Machine-learning estimates, not calculations

1. Si, vanadium interstitial complexed with substitutional indium: ML-HSE06 binding energy (positive if they attract) (between neutral defects) 1.54 eV
2. zinc-blende SiGe (F-43m), As_Si-Au_Si pair, an ordered alloy: estimated HSE06 Fermi-level-dependent binding energy at the conduction band's bottom 0.64 eV
3. molybdenite (MoS2) (P63/mmc), Ca_Mo-F_i pair: estimated HSE06 neutral complex dissociation energy 1.19 eV
4. cubic BAs (F-43m), complex of Cu in place of one B atom and a F_As substitution: ML-HSE06 binding energy with pair and constituents neutral 3.33 eV
5. beta-Ga2O3 (C2/m), 1NN complex of the Ti-on-Ga substitution with interstitial F: estimated HSE06 binding energy with pair and constituents neutral 2.99 eV
6. alpha-alumina, gallium incorporated on the aluminum sublattice paired with vanadium at an interstitial site: ML-hybrid DFT (HSE06) Eb (isolated defects minus complex) for Ga_{Al}⁰ + vanadium_{i}³⁺ -> (Ga_{Al}-vanadium_{i})³⁺ 0.16 eV
7. fluorite CaF2, Cl at a site normally held by F paired with substitutional Mn on the Ca site at nearest-neighbour distance: ML-estimated HSE06 binding energy (positive if they attract) (between neutral defects) 0.77 eV
8. 4H-SiC (P63mc), S_C substitutional defect paired with the Be_i defect at nearest-neighbour distance: surrogate HSE06 binding energy with pair and constituents neutral 0.77 eV
9. zircon, ZrSiO4, nearest-neighbor pair of a missing Si atom and substitutional Ca on the Zr sublattice: ML-estimated HSE06 binding energy (positive if they attract) (Ca_Zr(-2) + v_Si(-1) → Ca_Zr–v_Si(-3)) -0.11 eV
10. cubic Y2O3 (Ia-3), Ga_Y substitutional defect next to the Li_Y substitutional defect: estimated HSE06 pair binding energy for a Fermi level at the conduction band's bottom -0.75 eV
11. cubic diamond (C), Cl on C's site next to a vacancy of C: ML-HSE06 defect-pair binding energy for Cl_C(+2) + v_C(-1) → Cl_C–v_C(+1) 9.03 eV
12. polar orthorhombic HfO2 (Pca21), Cd on Hf's site next to a vacancy of Hf: surrogate HSE06 association energy for Cd_Hf(-2) + v_Hf(0) → Cd_Hf–v_Hf(-2) 0.67 eV